a (121)-oriented orthorhombic calcium tin oxide surface was studied in ML-DFT (r2SCAN), where its energy of occupied surface states above the valence band maximum equals 0.65 eV.
Within ML-DFT (r2SCAN), Sr6HfTa2TiN10 (P4mm) is found to have a lattice vibrational free energy at 600 K of -83 meV/atom.